Values estimated by a neural network for possibly hypothetical materials (not calculations):

Ge/Zn0.375Cd0.625S on GaAs(001) / ML-HSE06 + SOC (remark: this method failed a lab check) / conduction band discontinuity ΔE_c (positive if higher in Zn0.375Cd0.625S) -0.29 eV
MgS/InAs0.5P0.5 heterostructure, strained to GaAs (001) / ML-HSE06 + SOC (remark: this method failed a lab check) / conduction band discontinuity ΔE_c (positive if higher in InAs0.5P0.5) -0.98 eV
In0.125Ga0.875P/AlAs0.8125P0.1875 heterostructure, strained to GaAs (001) / ML-HSE06 + SOC (remark: this method failed a lab check) / conduction band discontinuity ΔE_c (positive if higher in AlAs0.8125P0.1875) -0.12 eV
MgS0.875Te0.125/AlAs0.625Sb0.375 heterostructure, strained to InP (110) / ML-HSE06 + SOC (remark: this method failed a lab check) / conduction band discontinuity ΔE_c (positive if higher in AlAs0.625Sb0.375) 0.12 eV